Properties predicted by machine learning for known or invented materials (not simulated directly):

We ran ML-r2SCAN+rVV10 on amorphous Y$_{0.89}$Zn$_{0.07}$Al$_{0.04}$O$_{1.465}$ (remark: a learned potential made the glass) and found that its density is 5.08 g/cm³.
When amorphous Al$_{20}$Se$_{49}$Te$_{31}$ is calculated with ML-r2SCAN+rVV10 (remark: a learned potential made the glass), the density is 4.64 g/cm³.
When amorphous K80Co20 oxide is calculated with ML-r2SCAN+rVV10 (remark: a learned potential made the glass), the density is 3.52 g/cm³.
We ran ML-r²SCAN on amorphous B$_{19}$Co$_{11}$Ta$_{36}$Ti$_{34}$ (remark: a learned potential made the glass) and found that its density is 10.23 g/cm³.
We ran ML-r²SCAN on amorphous Co$_{41}$Mo$_{49}$Ta$_{10}$ (remark: a learned potential made the glass) and found that its density is 10.71 g/cm³.
When amorphous Al84La16 oxynitride with 20% N is calculated with ML-r2SCAN+rVV10 (remark: a learned potential made the glass), the density is 3.83 g/cm³.
We ran ML-r²SCAN on amorphous Co38Fe32P22Nb8 (remark: a learned potential made the glass) and found that its density is 7.65 g/cm³.
We ran ML-r2SCAN+rVV10 on amorphous SiO$_2$-ZrO$_2$-Y$_2$O$_3$ (30.1 mol% ZrO$_2$ and 7.5 mol% Y$_2$O$_3$, balance SiO$_2$) (remark: a learned potential made the glass) and found that its density is 3.54 g/cm³.
We ran ML-r2SCAN+rVV10 on amorphous Zr$_{0.56}$Y$_{0.27}$Al$_{0.17}$O$_x$N$_y$ (N/(N+O) = 0.1) (remark: a learned potential made the glass) and found that its density is 5.09 g/cm³.
We ran ML-r2SCAN+rVV10 on amorphous Se$_{96}$Si$_4$ (remark: a learned potential made the glass) and found that its density is 4.08 g/cm³.
When amorphous W$_{0.77}$Si$_{0.19}$Sn$_{0.04}$O$_{2.77}$ is calculated with ML-r2SCAN+rVV10 (remark: a learned potential made the glass), the density is 4.91 g/cm³.
When amorphous Fe$_{38}$Sr$_{62}$ is calculated with ML-r²SCAN (remark: a learned potential made the glass), the density is 3.60 g/cm³.
When amorphous Si$_{0.73}$Ca$_{0.27}$O$_x$N$_y$ (N/(N+O) = 0.48) is calculated with ML-r2SCAN+rVV10 (remark: a learned potential made the glass), the density is 2.83 g/cm³.
We ran ML-r2SCAN+rVV10 on amorphous Ge13Si11Li3Se73 (remark: a learned potential made the glass) and found that its density is 3.87 g/cm³.
When amorphous Si$_{23}$W$_{77}$ is calculated with ML-r²SCAN (remark: a learned potential made the glass), the density is 16.01 g/cm³.
When amorphous Ge35P65 is calculated with ML-r2SCAN+rVV10 (remark: a learned potential made the glass), the density is 3.53 g/cm³.